Estimated by a model fitted to DFT

3C-SiC (F-43m), In on C's site next to Sr on C's site
functional: ML-estimated HSE
pair binding energy (neutral defects, positive if bound): 1.46 eV

monoclinic HfO₂, N in an interstitial position next to F in an interstitial position (Nᵢ–Fᵢ)
functional: ML-estimated HSE
pair binding energy (neutral defects, positive if bound): 2.26 eV

low quartz (SiO₂), O vacancy next to a Re substitutional on Si (V_{O}–Re_{Si})
functional: ML-estimated HSE
pair binding energy (Re_{Si}[0] + V_{O}[0] -> (Re_{Si}–V_{O})[0], positive if bound): 1.27 eV

c-BN, Fe in an interstitial position next to a C substitutional on N (Feᵢ–C_{N})
functional: ML-HSE
pair binding energy (Fermi level in the middle of the gap, positive if bound): 1.49 eV

wurtzite AlN (P6₃mc), Cl substitutional on N next to a B substitutional on Al (Cl_{N}–B_{Al})
functional: ML-HSE
pair binding energy (Fermi level in the middle of the gap, positive if bound): 1.22 eV

beta-Si₃N₄ (P6₃/m), Cr in an interstitial position next to a P substitutional on Si (Crᵢ–P_{Si})
functional: surrogate HSE
pair binding energy (P_{Si}[1+] + Crᵢ[2+] -> (P_{Si}–Crᵢ)[3+], positive if bound): -1.25 eV

α-Al₂O₃ (R-3c), Mn substitutional on Al next to a Mn substitutional on Al (Mn_{Al}–Mn_{Al})
functional: ML-predicted HSE
pair binding energy (neutral defects, positive if bound): 0.76 eV

cubic InP (F-43m), Mn in an interstitial position next to a B substitutional on In (Mnᵢ–B_{In})
functional: ML-predicted HSE
pair binding energy (B_{In}[0] + Mnᵢ[0] -> (B_{In}–Mnᵢ)[0], positive if bound): 0.32 eV

monoclinic ZrO₂, F substitutional on O next to a Ba substitutional on Zr (F_{O}–Ba_{Zr})
functional: ML-estimated HSE
pair binding energy (neutral defects, positive if bound): 4.1 eV

C (Fd-3m), interstitial Li next to interstitial vanadium (V, which isn't a vacancy)
functional: ML-estimated HSE
pair binding energy (Liᵢ[0] + vanadiumᵢ[1−] -> (Liᵢ–vanadiumᵢ)[1−], positive if bound): 2.95 eV

zinc-blende GaAs, F substitutional on As next to a C substitutional on Ga (F_{As}–C_{Ga})
functional: ML-estimated HSE
pair binding energy (C_{Ga}[1+] + F_{As}[1+] -> (C_{Ga}–F_{As})[2+], positive if bound): 0.99 eV

diamond cubic Si (Fd-3m), C in an interstitial position next to substitutional Ca (Cᵢ–Ca_{Si})
functional: ML-HSE
pair binding energy (Ca_{Si}[1−] + Cᵢ[0] -> (Ca_{Si}–Cᵢ)[1−], positive if bound): 1.51 eV

A-type La₂O₃, F in an interstitial position next to a Sn substitutional on La (Fᵢ–Sn_{La})
functional: ML-predicted HSE
pair binding energy (Sn_{La}[1+] + Fᵢ[0] -> (Sn_{La}–Fᵢ)[1+], positive if bound): 0.27 eV

cuprite Cu₂O, Sr substitutional on Cu next to a Sr substitutional on Cu (Sr_{Cu}–Sr_{Cu})
functional: ML-HSE
pair binding energy (Sr_{Cu}[1−] + Sr_{Cu}[1+] -> (Sr_{Cu}–Sr_{Cu})[0], positive if bound): 0.87 eV

anatase (TiO₂), Be in an interstitial position next to a Sr substitutional on Ti (Beᵢ–Sr_{Ti})
functional: ML-predicted HSE
pair binding energy (Sr_{Ti}[0] + Beᵢ[2+] -> (Sr_{Ti}–Beᵢ)[2+], positive if bound): 0.09 eV

wurtzite BeO, Cu in an interstitial position next to a Lu substitutional on Be (Cuᵢ–Lu_{Be})
functional: estimated HSE
pair binding energy (Fermi level at the conduction band minimum, positive if bound): 1.58 eV